To the reader: each result here is what a machine-learned model estimates the named functional would give, not a calculation or measurement. Some random noise has been added.

The ML-estimated HSE06 functional places the pair binding energy (neutral charge states, negative if unbound) for In substituting for Si in the first coordination shell of a single Pd atom replacing Si in Si (Fd-3m) at 0.96 eV.
Entry for the first-neighbour pair formed by a single Pd interstitial and the Pt_i defect in Si (Fd-3m): ML-estimated HSE06 pairing energy (isolated neutral defects minus neutral pair, positive if bound) = about 1.1 eV.
For silicon containing Pd at an interstitial site attached to a dopant-vacancy complex of composition In2V, the ML-estimated HSE06 capture energy (drop in energy on adding one neutral interstitial to the neutral cluster) is 2.8 eV.
For a vacancy decorated with three B and one Se on adjacent substitutional sites in Si (remark: all defects neutral), ML-estimated HSE06 gives the cumulative binding energy as 4.77 eV.
For reference, the ML-estimated HSE06 pair dissociation energy (energy needed to split the neutral pair into isolated neutral defects) for the nearest-neighbour pair of the W-on-Ge substitution and Zr substituting for Ge in germanium is 1.7 eV.
Method: ML-estimated HSE06; property: interstitial-to-cluster binding energy; structure: the Ta_i defect added to the vacancy-centred Zn2V cluster in Ge (remark: all defects neutral); value: 2.5 eV.
Property: neutral-pair binding energy; system: one Mn atom in place of a host Si atom next to the Cu interstitial in silicon; ML-estimated HSE06 value: 1.8 eV.
If you need the neutral-pair binding energy for the Ca-on-Si substitution and the Cr_Si substitutional defect side by side in SiGe, ML-estimated HSE06 gives about 0.93 eV.
The ML-estimated HSE06 value of the pairwise binding energy for an interstitial C atom as a nearest neighbour of O at an interstitial site in germanium (remark: all defects neutral) is about 0.8 eV.
Evaluating the interstitial-to-cluster binding energy for a complex of one vacancy and three Sb on adjoining lattice sites in silicon with the Co interstitial attached (remark: all defects neutral) with ML-estimated HSE06 gives 2.5 eV.
The pair dissociation energy (energy needed to split the neutral pair into isolated neutral defects) that ML-estimated HSE06 assigns to Sc at an interstitial site immediately neighbouring an extra N atom between lattice sites in Si (Fd-3m) is about 2.5 eV.
Property: defect-pair binding energy (all species neutral, positive for attraction); system: the first-neighbour pair formed by substitutional Ba and a substitutional N atom in Ge (Fd-3m); ML-estimated HSE06 value: about 2.8 eV.
In the ML-estimated HSE06 description of the first-neighbour pair formed by a substitutional Zn atom and the Zn interstitial in Ge, the neutral binding energy (referenced to the two isolated neutral defects, positive if pairing is favoured) is 1.7 eV.
The short answer is that the ML-estimated HSE06 pairwise binding energy for the nearest-neighbour pair of Sn at a site normally held by Ge and a single Ga atom replacing Ge in SiGe, ordered as zinc blende (the real alloy is random) (remark: all defects neutral) is about 0.46 eV.
Evaluating the overall binding energy for the PSb2V complex in silicon (remark: all defects neutral) with ML-estimated HSE06 gives about 4.92 eV.
With exchange and correlation described by ML-estimated HSE06, the pair dissociation energy (energy needed to split the neutral pair into isolated neutral defects) for Al at a site normally held by Si and substitutional B on the Si site in adjacent positions in the Si (Fd-3m) lattice is 0.2 eV.
The short answer is that the ML-estimated HSE06 binding energy of the added interstitial for the complex formed when an extra Cu atom between lattice sites joins a vacancy whose nearest neighbours include two B in germanium (remark: all defects neutral) is 3.5 eV.
